# Neural-network predictions for possibly hypothetical materials (not first-principles results)

amorphous In0.7B0.3O1.09N0.27 on InGaAs2 was studied in ML-r2SCAN with hybrid band edges (remark: a learned potential made the glass; this method failed a lab check), where its electron tunneling barrier equals 0.27 eV. A (203) slab of SnHfS4 (space group P2/m) was studied in ML-r2SCAN+rVV10, where its VBM depth below vacuum equals 6.52 eV. amorphous ZrO2–Lu2O3–Y2O3 (62.1 mol% ZrO2, 25.5 mol% Lu2O3, 12.4 mol% Y2O3) was studied in ML-r²SCAN (remark: a learned potential made the glass), where its dielectric constant κ (static) equals 19.6. Within ML-r²SCAN, ZrSi2 on GaN(0001) is found to have an energy per unit interface area of 0.62 J/m^2.